The following values are all machine-learning estimates of the named functional's results, rather than calculations or measurements. Some random noise has been added.

The estimated r2SCAN meta-GGA data give the interface segregation energy (referenced to the dopant inside the semiconductor, negative if the best interface site attracts it) for phosphorus on the Si sublattice at an interface site in the LaGe/Si(110) stack (remark: an idealized interface) as -1.3 eV.
In the estimated r2SCAN meta-GGA description of a single fluorine interstitial at the interface between HfGe (FeB type) and Ge(110) (remark: an idealized interface), the best-site segregation energy (interface minus semiconductor interior) is -1.60 eV.
For an interface between VSi2 (CrSi2 type) and Ge(111) containing an extra fluorine atom between lattice sites (remark: an idealized interface), the energy of segregation (dopant at the optimal interface site minus dopant in the semiconductor) at the estimated r2SCAN meta-GGA level of theory is -0.8 eV.
The estimated r2SCAN meta-GGA data give the dopant segregation energy for an interstitial gold atom placed at the WGe2-on-Si(111) interface (remark: an idealized interface) as -1.71 eV.
